Machine-learning estimates for known or invented materials:

We ran ML-r²SCAN+D3 on amorphous Ge11Sb13S76 (remark: a learned potential made the glass) and found that its predicted Eg (without band tails) is 1.9 eV.